According to ML-r²SCAN with HSE06's shift, amorphous Hf64B21Mg15 oxide (remark: a learned potential made the glass; this method failed a lab check) has a refractive index (633 nm) of 1.96. According to ML-r2SCAN, Ba$_{2}$Cs$_{2}$O$_{3}$ in I2$_{1}$3 has an optical birefringence of 0.00. According to ML-r2SCAN, Al$_{6}$Ga$_{12}$Mo in R$\bar{3}$ has a 13 component of the elastic stiffness tensor in Voigt notation of 54 GPa. At the ML-r²SCAN+rVV10 shifted to the HSE06 gap level, SrCsAsS$_{4}$ in P2$_{1}$/m shows a predicted onset–gap separation (E$_{onset}$ − E$_{gap}$) of 0.32 eV. According to ML-r²SCAN+rVV10, Ca$_{2}$FrCsP$_{2}$ in P4mm has a hole effective mass in the ab plane of 2.1 m_0. At the ML-r²SCAN+rVV10 level, TiSi$_{2}$(010) [Cmcm] on LaLuO$_{3}$(100) shows a shortest film–substrate distance of 1.9 angstrom. According to ML-r²SCAN+rVV10, Bi$_{3}$VTm$_{4}$NaTe$_{3}$ in P3m1 has an unscreened Drude plasma frequency ħω_p of 1.5 eV. According to ML-r2SCAN, Ag$_{4}$HfNb in Amm2 has a volume-normalised absorption cross-section of a small spherical particle in water over 700–1350 nm of 4.9 μm²/μm³. At the ML-r2SCAN level, Mn3Bi in P63/mmc shows a solar-weighted absorptance of an optically thick sample of 45 %. According to ML-r²SCAN+U shifted to the HSE06 gap, Tl$_{2}$SrO$_{6}$ in P6/mmm has a double refraction at long wavelengths of 0.23. According to ML-r2SCAN, a neutral sulfur monovacancy in SnLi$_{2}$S$_{3}$ in Cc has a net moment change per monovacancy (ΔM$_{vac}$) of 0.00 μ_B. According to ML-r²SCAN+rVV10 with HSE06 band edges, GaP(100) on hexagonal CdSe(10$\bar{1}$0), coincidence cell 2 has a conduction-band offset (GaP minus CdSe) of 1.1 eV. At the ML-r2SCAN level, Sn$_{5}$IrSr in P4/mmm shows an unscreened Drude plasma frequency ħω_p of 3.8 eV. At the ML-r²SCAN+U level, Ra3FeRhO6 in R-3c shows a volumetric mass density of 8.7 g/cm³. At the ML-r²SCAN+rVV10 and r²SCAN level, Sc$_{2}$MgSr$_{4}$BaTe$_{9}$ in P$\bar{3}$m1 shows a highest polar LO phonon frequency of 249 1/cm. At the ML-r²SCAN+D4 level, Pb$_{4}$Pt$_{3}$ in P$\bar{3}$m1 shows a volumetric mass density of 14 g/cm³.